ML estimates:

At the ML-r²SCAN+rVV10 level, AgCu$_2$Se$_4$Te (space group I-42m) shows an ε$_2$ at 0.75 eV excluding the intraband (Drude) term of 12.7.
At the ML-DFT (r2SCAN) level, Ca5Mg4Rh (space group P4/mmm) shows an ε$_2$ at 0.75 eV excluding the intraband (Drude) term of 19.6.
According to ML-DFT (r2SCAN), Y5Sc2In6B4Os (space group Pbam) has an ε$_2$ at 0.75 eV excluding the intraband (Drude) term of 31.7.
According to ML-r²SCAN+rVV10, BiPa$_2$S$_6$ (space group C2/m) has an ε$_2$ at 0.75 eV excluding the intraband (Drude) term of 1.55.
At the ML-r²SCAN+rVV10 level, BiInSSeU$_2$ (space group P4/nmm) shows an ε$_2$ at 0.75 eV excluding the intraband (Drude) term of 25.7.
According to ML-DFT (r2SCAN), BaGe$_2$SbSnSr$_2$ (space group Immm) has an ε$_2$ at 0.75 eV excluding the intraband (Drude) term of 16.5.
At the ML-DFT (r2SCAN) level, Mg$_2$Ni$_3$Zn (space group R-3m) shows an ε$_2$ at 0.75 eV excluding the intraband (Drude) term of 50.0.
At the ML-DFT (r2SCAN) level, Cu$_4$La$_3$Sc$_2$ (space group C2/m) shows an ε$_2$ at 0.75 eV excluding the intraband (Drude) term of 60.
According to ML-DFT (r2SCAN), Ge$_2$Ir$_3$Y (space group P6/mmm) has an ε$_2$ at 0.75 eV excluding the intraband (Drude) term of 28.5.
At the ML-DFT (r2SCAN) level, B$_2$C$_2$Co$_2$MnZr (space group P4mm) shows an ε$_2$ at 0.75 eV excluding the intraband (Drude) term of 36.2.
At the ML-DFT (r2SCAN) level, Al$_4$Ca$_9$Ga$_4$Mg$_7$ (space group Immm) shows an ε$_2$ at 0.75 eV excluding the intraband (Drude) term of 42.1.
At the ML-DFT (r2SCAN) level, Br$_2$Pt$_5$Zn (space group I4/mmm) shows an ε$_2$ at 0.75 eV excluding the intraband (Drude) term of 22.4.
According to ML-DFT (r2SCAN), Sr4Ca2In3Ni6 (space group C2/c) has an ε$_2$ at 0.75 eV excluding the intraband (Drude) term of 41.1.
At the ML-DFT (r2SCAN) level, AsN$_2$Ti$_4$Tl (space group P-6m2) shows an ε$_2$ at 0.75 eV excluding the intraband (Drude) term of 46.2.
At the ML-DFT (r2SCAN) level, Hf2NiSi4 (space group Cmcm) shows an ε$_2$ at 0.75 eV excluding the intraband (Drude) term of 41.5.
At the ML-DFT (r2SCAN) level, Ca$_{12}$Ir$_3$Sn$_5$SrZn$_3$ (space group C2/m) shows an ε$_2$ at 0.75 eV excluding the intraband (Drude) term of 22.1.
According to ML-DFT (r2SCAN), Fe$_9$La$_3$Sc$_2$ (space group Immm) has an ε$_2$ at 0.75 eV excluding the intraband (Drude) term of 50.4.
According to ML-DFT (r2SCAN), Ga$_7$RhRu$_3$Zn (space group Immm) has an ε$_2$ at 0.75 eV excluding the intraband (Drude) term of 28.3.
According to ML-r²SCAN+rVV10, La$_8$P$_3$Se$_5$ (space group R-3m) has an ε$_2$ at 0.75 eV excluding the intraband (Drude) term of 5.11.
According to ML-DFT (r2SCAN), Au$_4$Pd$_4$Sr$_3$ (space group I-43m) has an ε$_2$ at 0.75 eV excluding the intraband (Drude) term of 31.9.
At the ML-DFT (r2SCAN) level, CuGa$_2$Mn (space group P4/mmm) shows an ε$_2$ at 0.75 eV excluding the intraband (Drude) term of 27.2.
According to ML-DFT (r2SCAN), La$_6$Pt$_3$Ru (space group P2$_1$/c) has an ε$_2$ at 0.75 eV excluding the intraband (Drude) term of 45.8.
According to ML-DFT (r2SCAN), Ir$_5$Ti$_4$Zr (space group P4/mmm) has an ε$_2$ at 0.75 eV excluding the intraband (Drude) term of 34.1.
At the ML-DFT (r2SCAN) level, Ba$_4$OSn$_2$ (space group P2$_1$/m) shows an ε$_2$ at 0.75 eV excluding the intraband (Drude) term of 8.9.
According to ML-DFT (r2SCAN), BiHf$_3$Pd$_{12}$ (space group R-3m) has an ε$_2$ at 0.75 eV excluding the intraband (Drude) term of 25.6.
At the ML-DFT (r2SCAN) level, CuGe$_2$La$_3$Ta$_3$ (space group P-62m) shows an ε$_2$ at 0.75 eV excluding the intraband (Drude) term of 37.4.
According to ML-DFT (r2SCAN), Ge$_{11}$Zn (space group P2/m) has an ε$_2$ at 0.75 eV excluding the intraband (Drude) term of 3.06.
At the ML-DFT (r2SCAN) level, Cr$_4$NiSb$_5$ (space group P4/mmm) shows an ε$_2$ at 0.75 eV excluding the intraband (Drude) term of 37.2.
At the ML-DFT (r2SCAN) level, O$_4$TaTi$_5$ (space group P4/mmm) shows an ε$_2$ at 0.75 eV excluding the intraband (Drude) term of 50.2.
According to ML-DFT (r2SCAN), Ca₄RhTb (space group No. 63) has an ε$_2$ at 0.75 eV excluding the intraband (Drude) term of 44.3.
At the ML-DFT (r2SCAN) level, Ge$_3$MgSr$_2$ (space group Fmmm) shows an ε$_2$ at 0.75 eV excluding the intraband (Drude) term of 18.7.
At the ML-r²SCAN+rVV10 level, S$_3$Sb$_4$ (space group R-3m) shows an ε$_2$ at 0.75 eV excluding the intraband (Drude) term of 16.5.